Surrogate-model predictions for real and hypothetical materials (not first-principles results):

Within ML-r2SCAN, a dilute Nb solute in Os (P63/mmc) is found to have a solution energy referenced to the solute's elemental chemical potential of -0.46 eV.
tetragonal Ag2BeGeS4 (#82) was studied in ML-DD-r2SCANH with spin-orbit coupling, where its predicted band gap Eg equals 3.00 eV.
monoclinic C8Cl22I4N2Ge (#14) was studied in ML-r2SCAN+rVV10, where its electron effective mass equals 7.1 m₀.
Dy3CrO6(BO3) (P63) was studied in ML-r2SCAN (remark: without LO-TO splitting), where its highest Γ-point phonon frequency equals 1350 cm^-1.
C10H12N6O2 (P21/c) was studied in ML-r2SCAN+rVV10, where its electron effective mass equals 4.6 m₀.
Within ML-r2SCAN, Na4MgTeO6 (C2) is found to have an enthalpy of formation of -1.94 eV atom⁻¹.
Within ML-r2SCAN, trigonal Fr3Am(PO4)2 (#164) (evaluated at temperature T = 300 K) is found to have a lattice thermal conductivity κl in the absence of isotopic disorder of 0.96 W/mK.
the FeB-type TiB (101)–Ga (010) interface was studied in ML-r2SCAN+rVV10 (remark: this method failed a lab check), where its work of interfacial separation per unit area equals 2.82 J/m^2.